Learned estimates of DFT results for real and hypothetical materials (not first-principles results).

Crystal & Space group & Method & Remark & Result \\
\hline
Mg2Cu3Bi & R-3m & ML-DFT-r2SCAN & - & Young's modulus 83 GPa \\
Ti9Nb2In2Co3Pd & Pnc2, No. 30 & ML-DFT-r2SCAN & - & largest spin moment within a sphere 1.2 μB \\
TmAuU2O8 & Ima2, No. 46 & ML-r2SCAN shifted to the HSE06 gap & - & birefringence at 589 nm 0.17 \\
Sr4MnSi12Pd3 & I4mm & ML-DFT-r2SCAN & - & longitudinal sound speed 5.6 km/s \\
LaCoAs2 & P4/nmm, No. 129 & ML-DFT-r2SCAN & - & elastic constant (C33) 134 GPa \\
Ca12Ni9Bi6Pd5 & P4/mmm, No. 123 & ML-DFT-r2SCAN & - & Poisson ratio 0.29 \\
NbFe2Au7 & P4/mmm, No. 123 & ML-DFT-r2SCAN & - & interband ε2 (1 eV) 48 \\
LiMgPtGe & F-43m, No. 216 & ML-DFT-r2SCAN & - & Poisson ratio 0.31 \\
MgTi4FeNi2BC & Fm-3m, No. 225 & ML-DFT-r2SCAN & - & sunlight absorbed by an opaque piece 45 % \\
La(SeO3)F & P2_1/c, No. 14 & ML-DFT-r2SCAN & - & vibrational free energy (200 K) 42 meV/atom \\
ordered Mg0.5Zn1.5Au & Immm, No. 71 & ML-DFT-r2SCAN & - & density 10 g/cm³ \\
LiPrZn2Al2 & Cmmm, No. 65 & ML-DFT-r2SCAN & - & states at Fermi level with spin-orbit coupling 0.30 per eV per atom \\
Ga3Co4Pt8 & R3m, No. 160 & ML-DFT-r2SCAN & - & spin polarisation of current 51 % \\
AgNi2BS4 & I-42m, No. 121 & ML-r2SCAN shifted to the HSE06 gap & - & refractive index at 589 nm (across c) 3.9 \\
N3Co3Ge2Si & P-62m & ML-DFT-r2SCAN & - & sunlight absorbed by an opaque piece 55 % \\
LaBa2Zn4 & P4_2/mnm, No. 136 & ML-DFT-r2SCAN & - & Young's modulus 36 GPa \\
Mg15Mn & P-6m2, No. 187 & ML-DFT-r2SCAN & - & resistivity times mean free path along worst axis 17 ×10⁻¹⁶ Ω m² \\
ordered Ba0.25Sr0.75O & Cmmm, No. 65 & ML-DFT-r2SCAN & - & hole mass (along c) 1.4 m_e \\
Mo66Si17B17 glass (at.%) & - & ML-DFT-r2SCAN & a learned potential made the glass & mean coordination 12 \\
MgPd3 & Cmmm, No. 65 & ML-DFT-r2SCAN & - & permittivity at 633 nm (ε1) -8 \\
Rh9In2Sn & P4/mmm, No. 123 & ML-DFT-r2SCAN & - & elastic constant (C13) 183 GPa \\
Sr3HfGe2O9 & P-3m1, No. 164 & ML-DFT-r2SCAN & - & electron mass (along c) 0.4 m_e \\
YBiO2Se & C2/c, No. 15 & ML-DFT-r2SCAN & - & electronic polarisability 16 Å³ per formula unit \\
MgScInBr6 & P312, No. 149 & ML-r2SCAN+rVV10 & - & hole density of states mass 0.9 m_e \\
LaBiO3 & R-3, No. 148 & ML-r2SCAN + SOC & - & valence spin splitting coefficient α 0.000 eV Å \\
CsPbAuSe2 & Cmme, No. 67 & ML-r2SCAN + SOC & - & r2SCAN gap with the coupling 1.0 eV \\
SnPdF4 & I4/mcm, No. 140 & ML-DFT-r2SCAN & - & vibrational free energy (200 K) 23 meV/atom \\
Ba2CaPt7B2 & R-3m, No. 166 & ML-DFT-r2SCAN & - & Debye temperature 257 K \\
hexagonal MoTe2(0001) grown on cubic PbTiO3(100) & - & ML-r2SCAN+rVV10 & - & shortest distance across 3.2 Å \\
TiPd4Pt & Cmmm, No. 65 & ML-DFT-r2SCAN & - & interband ε2 (0.5 eV) 52 \\
ordered Ba0.5SrCa0.5CdSb2 & P2, No. 3 & ML-DFT-HSE06 & - & predicted least direct gap with spin-orbit coupling 0.7 eV \\
LaCuTe2 & Pnma, No. 62 & ML-DFT-r2SCAN & - & hole Frohlich coupling 0.8 \\